The magnesium–antimony anti-site defect pair in MgIrSb (F-43m, #216) (charge: 0) was studied in ML-r2SCAN, where its energy required to interchange two atoms on nearby lattice sites equals 1.20 eV.

Ni and Ga on each other's sites in FeNi2Ga2 (I213) (charge: 0) was studied in ML-r2SCAN, where its energy required to interchange two atoms on nearby lattice sites equals 1.03 eV.